Machine-learning estimates, not calculations

With ML-predicted r2SCAN+rVV10, we obtain for an orthorhombic GeS(100)/rhombohedral Bi2GeTe4(0001) junction a W_sep of 0.3 J/m2.

With ML-predicted r2SCAN+rVV10, we obtain for an orthorhombic CrB(111)/bcc W(110) junction a W_sep of 5.39 J/m2.

Calculations on a CsCl-type LiTl(110)/orthorhombic RuAs2(010) junction with ML-predicted r2SCAN+rVV10 (remark: this method failed a lab check: work of separation) yield a W_sep of 1.4 J/m2.

Calculations on an antifluorite Rh2P(111)/hexagonal BN(0001) junction with ML-predicted r2SCAN+rVV10 (remark: this method failed a lab check: work of separation) yield a W_sep of 0.36 J/m2.

With ML-predicted r2SCAN+rVV10, we obtain for a C49 ZrSi2(021)/tetragonal V3B2(100) junction a W_sep of 4.1 J/m2.

With ML-predicted r2SCAN+rVV10, we obtain for a bcc K(100)/hexagonal Ru7B3(0001) junction a W_sep of 1.48 J/m2.

With ML-predicted r2SCAN+rVV10, we obtain for Fm-3m Cu(111) on Pnnm Zr2Se(010) a W_sep of 2.77 J/m2.

With ML-predicted r2SCAN+rVV10, we obtain for a cubic NiAl(110)/tetragonal BaTiO3(110) junction (remark: this method failed a lab check: work of separation) a W_sep of 1.34 J/m2.

Calculations on Cmcm NbB(010) on P4/mcc TaTe4(100) with ML-predicted r2SCAN+rVV10 yield a W_sep of 2.52 J/m2.

Calculations on an orthorhombic FeP2(010)/orthorhombic SrBi2Ta2O9(100) junction with ML-predicted r2SCAN+rVV10 yield a W_sep of 1.46 J/m2.

With ML-predicted r2SCAN+rVV10, we obtain for TiAl(101) on KBr(110) (rock salt type) (remark: this method failed a lab check: a work of adhesion's change between two substrates) a W_sep of 0.43 J/m2.

Calculations on a rhombohedral Ni3Se2(01-12)/cubic Ni3Ge(110) junction with ML-predicted r2SCAN+rVV10 yield a W_sep of 2.42 J/m2.